Note: every value here is a machine-learned estimate of the named method's result; none was calculated or measured. Some random noise has been added.

For a vacancy–Co defect pair (V_La–Co_i) in rhombohedral LaAlO3 (No. 167), the binding energy (positive if they attract) (between neutral defects) at the estimated HSE level of theory is about 5.9 eV.
In this work, the binding energy of the complex for neutral pair from neutral constituents (> 0 is attractive) for the complex formed by a F-for-O substitution and an interstitial Al atom in anatase (titanium dioxide) at the estimated HSE level is -0.1 eV.
Estimated r2SCAN+rVV10 predicts the relaxed work of adhesion for Ti(0001) bonded to Bi2O3(-101) with 6.6 atoms of F per square nanometre in between (remark: this method failed a lab check: a work of adhesion's change between two substrates) to be 3.3 J/m2.
Using estimated r2SCAN+rVV10, we find that the work of separation after relaxation for corundum-type Ga2O3(11-20) covered first with 13.0 atoms/nm² of Ti and then with Ir(001) (remark: this method failed a lab check: a work of adhesion's change between two substrates) is 4.6 J/m2.
Question: For an extra Au atom between lattice sites at the interface between Ti and Si(001) (remark: an idealized interface), what is the segregation energy in estimated r²SCAN? Answer: about -2.65 eV.
The relaxed separation energy per unit area that estimated r2SCAN+rVV10 assigns to the Pd(111)/baddeleyite-type HfO2(111) stack with 4.1 C atoms per square nanometre between the layers (remark: this method failed a lab check: a work of adhesion's change between two substrates) is about 1.0 J/m2.
With the estimated HSE functional, the binding energy Eb (positive = bound) for neutral pair from neutral constituents for interstitial Mn next to interstitial Zn in 2H-WS2 (P63/mmc) works out to 1.3 eV.
For a system consisting of an extra H atom between lattice sites in the interfacial region of Cr/Si(111) (remark: an idealized interface), the estimated r²SCAN bulk-to-interface segregation energy is -0.96 eV.
Based on estimated r²SCAN, the segregation energy (energy change on moving the dopant from inside the semiconductor to its most stable interface site) for vanadium at an interstitial site at the buried interface of Nb3Ge (A15)-covered Ge(110) (remark: an idealized interface) is estimated at -4.08 eV.
The estimated HSE value of the association energy (neutral defects, energy released on pairing) for a complex of a Fe interstitial defect and a Ti interstitial defect (Fe_i–Ti_i) in silicon (Si) is 1.3 eV.
If you need the segregation energy (final minus initial energy as the dopant leaves the semiconductor interior for the best interface site) for the Co interstitial in the interfacial region of HfGe (FeB type)/Ge(110) (remark: an idealized interface), estimated r²SCAN gives -2.52 eV.
For reference, the estimated r2SCAN+rVV10 work of separation (relaxed separated slabs minus the joined interface, per unit area, with the impurity on its preferred side) for TiN(001) on Al-terminated Ti2AlC(0001) with 0.55 ML of F where the two meet (remark: this method has passed no lab check, and failed one on pairs that react) is 1.29 J/m2.
For the binding energy (positive if they attract) (between neutral defects) for N on O's site next to interstitial Cu in tetragonal SrTiO3 (I4/mcm), the estimated HSE value is 3.3 eV.
